These calculated values have been blurred a little, so none is exact

Crystal & Symmetry & System & Method & Remark & Result \\
\hline
3C-SiC & F-43m & substitutional O on the C site next to C on the Si sublattice & approximate HSE06 & - & Fermi-level-dependent binding energy at the conduction band's bottom 1.6 eV \\
α-Al2O3 & - & C on O's site next to Hf on Al's site & approximate HSE06 & C_O–Hf_Al(+4) may not be converged; the host may rearrange around C_O–Hf_Al(+4) & fixed-charge binding energy (q = +4) -0.87 eV \\
α-quartz SiO2 & - & C on Si's site next to P on Si's site & approximate HSE06 & - & binding energy (positive if they attract) (between neutral defects) 1.39 eV \\
HfO2 & Pca21 & Ta on the Hf sublattice immediately neighbouring the Al_Hf substitutional defect & approximate HSE06 & some electrons of Al_Hf–Ta_Hf(-6) may be the host's own; Al_Hf–Ta_Hf(-6) may not be converged; some electrons of Ta_Hf(-5) may be the host's own; Ta_Hf(-5) may not be converged & pair binding energy (Al_Hf(-1) + Ta_Hf(-5) → Al_Hf–Ta_Hf(-6)) 0.33 eV \\
bixbyite Y2O3 & - & hafnium atom occupying an yttrium site next to interstitial oxygen & approximate HSE06 & - & binding energy of the -2 complex 0.49 eV \\
wurtzite GaN & - & F on the N site next to Sc in place of one Ga atom & approximate HSE06 & - & pair binding energy at total charge 0 -0.07 eV \\
HfZrO4 & Pc & complex of carbon at an oxygen site and substitutional yttrium on the hafnium sublattice, an ordered alloy & approximate HSE06 & - & stabilization energy of the pair in C_O(-2) + Y_Hf(-1) → C_O–Y_Hf(-3) -0.49 eV \\
silicon & - & extra Cl atom between lattice sites and the Bi-on-Si substitution side by side & approximate HSE06 & - & neutral binding energy 0.93 eV \\